Machine-learning estimates for materials that may not exist (not first-principles results):

ML-r2SCAN run on monoclinic Sr3AuGa3 (space group C2/m) finished: total density of states (TDOS) at E_F = 0.67 per eV per atom
ML-r2SCAN run on tetragonal Ca16Al7Ni24P32Rh (space group P-4m2) finished: magnetization = 0.017 T
ML-r2SCAN+U run on trigonal PCoTaO6 (space group P-31c) finished: isochoric specific heat capacity (298 K) = 0.419 J/g·K
ML-r2SCAN run on Zr4Ta2Ga3C3 (space group C2/c) finished: min. plasma freq. = 2.36 eV
ML-r2SCAN+U run on CsFeP2Ga7 (space group P21/c) finished: magnon bandwidth = 75 meV
ML-r2SCAN+rVV10 run on trigonal Ra2AsH (space group P-3m1) finished: ab-plane hole mass = 1.44 m_e
ML-r2SCAN run on monoclinic Mg6Zr6Fe2Pd2Au3 (space group P21/c) finished: elastic constant C11 = 148 GPa
ML-r2SCAN run on orthorhombic Ca4ZnGa2 (space group Cmcm) finished: (ρλ)_max (worst transport axis) = 39.1 ×10⁻¹⁶ Ω m²
ML-r2SCAN run on LaMnCuGe2 (space group P-4m2) finished: volume-normalised absorption cross-section of a small spherical particle in water over 400–700 nm = 14.0 μm²/μm³
ML-r2SCAN run on orthorhombic LaCuB2Rh2 (space group Ibam) finished: asymptotic Curie temperature = 62 K
ML-r2SCAN+rVV10 shifted to the HSE06 gap run on RbCsAgAs (space group P21/m) finished: predicted absorption onset relative to the band gap = 0.310 eV